compound  space group  functional  static k value
CaMo2O7  #4  ML-r2SCAN meta-GGA  5.79
CuK3O8  #121  ML-r2SCAN meta-GGA  6.7
Ca3HfO5  #12  ML-r2SCAN meta-GGA  18.3
ZrMo8O26  P-1  ML-r2SCAN+rVV10  43.0
BaCoCuO5Y  #99  ML-r2SCAN+U and HSE06  17.1
GeC  P63/mmc  ML-r2SCANh  11.6
CsLaSmNbC2O10  P1  ML-r2SCAN meta-GGA  11.4
CaCu2O3  Cmmm  ML-PBEsol+U  14.5
defect chalcopyrite Al2HgTe4  -  ML-HSEsol  11.3
HfK2Se3  #11  ML-r2SCAN and r2SCAN+rVV10  13.6
CaGa2HfO6  #15  ML-r2SCAN+U, with HSE06's ε∞  12.4
B3LaN12Si6  #14  ML-r2SCANh  11.0
ordered Hf0.5Ti0.5O2  #88  ML-r2SCAN meta-GGA  32.2
stannite-type AZTS  -  ML-r2SCAN+rVV10  9.5
Cr3Mg2S8V  #166  ML-r2SCAN meta-GGA  11.5
MnNdO2  #166  ML-r2SCAN meta-GGA  18.7
Ag2Mg2SiO5  Pbcn  ML-r2SCAN and PBEsol  9.3
RaV13O18  P1  ML-r2SCAN+U and HSE06  17.7
O10SiTiY4  #15  ML-r2SCAN and HSE06  18.4
magnesium sulphite  #148  ML-PBEsol+U  6.37
CoMgO3Zn  #156  ML-HSE06 hybrid DFT  10.8
GeO3Si  #14  ML-HSE06 hybrid DFT  7.0
As2Se7Sr10  #10  ML-r2SCAN meta-GGA  12.6
CeNiO8V2  #164  ML-r2SCAN+U and PBEsol+U  15.3
AgF2O2V  #11  ML-r2SCAN and HSE06  16.7
O5Pb3Ti  #25  ML-r2SCAN0  27.3
F12GeSe2  #58  ML-r2SCAN meta-GGA  5.39
CFO3Rb3  #167  ML-r2SCAN meta-GGA  6.49
monocalcium gallate  #19  ML-HSE06 hybrid DFT  11.1
F6Li3U  #63  ML-r2SCAN+U and HSE06  10.1
Hf7O16Po  #8  ML-r2SCAN meta-GGA  30.9
BaF6FeMg  #148  ML-r2SCAN+U and HSE06  9.7